Estimates, from a fitted model

# ML-estimated Debye temperature Θ_D [kelvins]; ML-estimated shear modulus [GPa]
V0.6Ta0.4: 283 48.7
EuAs2Ru2: 245 45.4
CuZn2GaSe4: 272 29.4
V5Ge2In: 415 78
cubic MgHg3Se4 (space group P-43m): 158 15.1
IrCoSb: 276 66
Mo0.9W0.1S0.28Se1.72: 260 35.1
TmFe2Sn: 311 56
TmGaNi2: 293 47.8
SrNi2S2: 300 32.6
cubic Ti4Pd2O (space group Fd-3m): 313 62
La2TiCo3: 202 22.2
Cu4RhC: 334 57
BaFeP (space group P4/nmm): 271 29.9
Ta3.29Ge0.71: 287 89
V0.902Tm0.0114Zr0.1026In0.984: 350 66
LuAl13: 430 41.3
TaSbSi: 400 104
Mo0.71Nb0.29: 409 97
SmPdSb: 255 42.1
LaPGe: 333 44.3
Y2Nb5Al: 273 43.7
Rb5InMg8 (space group R-3m): 178 8.3
La3(C3Rh4)2: 364 70